GaAs0.875Sb0.125/AlAs0.6875P0.3125 heterojunction, pseudomorphic on GaAs(001) | ML-HSE06 with spin–orbit coupling | predicted second layer's gap: 1.93 eV
InAs0.125P0.875/GaP on GaAs(110) | ML-HSE06 with spin–orbit coupling | predicted second layer's gap: 1.71 eV
Mg0.3125Zn0.6875O/Al0.4375Ga0.5625N heterojunction, pseudomorphic on ZnO(0001) | ML-HSE06 with spin–orbit coupling | predicted second layer's gap: 3.58 eV
In0.5625Ga0.4375As/In0.75Al0.25As0.9375P0.0625 heterojunction, pseudomorphic on In0.625Al0.375As(001) | ML-HSE06 with spin–orbit coupling | predicted second layer's gap: 0.92 eV
AlAs0.1875Sb0.8125/AlAs0.25Sb0.75 heterojunction, pseudomorphic on InP(001) | ML-HSE06 with spin–orbit coupling | predicted second layer's gap: 1.28 eV
CdS0.1875Se0.8125/Hg0.125Cd0.875Se0.0625Te0.9375 heterojunction, pseudomorphic on CdTe(001) | ML-HSE06 with spin–orbit coupling | predicted second layer's gap: 0.93 eV
In0.3125Al0.6875As/In0.875Ga0.125P heterojunction, pseudomorphic on GaP0.375Sb0.625(001) | ML-HSE06 with spin–orbit coupling | predicted second layer's gap: 1.39 eV
zinc selenide/Al0.5Ga0.5As heterojunction, pseudomorphic on ZnTe(001) | ML-HSE06 with spin–orbit coupling | predicted second layer's gap: 0.95 eV